Calculated results with some random noise added

monoclinic Ga2O3, complex of tin in place of one gallium atom and a vacant oxygen site
functional: approximate HSE06
charge-conserving binding energy for Sn_Ga(+1) + v_O(0) → Sn_Ga–v_O(+1): 0.19 eV

monoclinic HfO2 [P21/c], nearest-neighbour pair of one Ti atom in place of a host Hf atom and Sr occupying one Hf site
functional: approximate HSE06
remark: the host may rearrange around Sr_Hf–Ti_Hf(0); the host may rearrange around Sr_Hf(0)
fixed-charge binding energy for Sr_Hf(0) + Ti_Hf(0) → Sr_Hf–Ti_Hf(0): 0.78 eV

α-GaN, Si at a Ga site next to a N_i interstitial
functional: approximate HSE06
charge-conserving binding energy for Si_Ga(+1) + N_i(+1) → Si_Ga–N_i(+2): -0.25 eV

θ-Al2O3, complex of Hf substituting for Al and Hf at a site normally held by Al at nearest-neighbour separation
functional: approximate HSE06
binding energy (positive if they attract) (Hf_Al(0) + Hf_Al(0) → Hf_Al–Hf_Al(0)): 0.77 eV

3C-SiC, vacant Si site beside an O_C substitution
functional: approximate HSE06
remark: v_Si(+1) can rearrange into a lower defect; v_Si can rearrange into a lower defect
binding energy when E_F lies at the valence band's top: 1.94 eV

cubic Sc2O3 [Ia-3], complex of Mg on the Sc site and a missing O atom
functional: approximate HSE06
charge-conserving binding energy for Mg_Sc(-1) + v_O(+2) → Mg_Sc–v_O(+1): 0.59 eV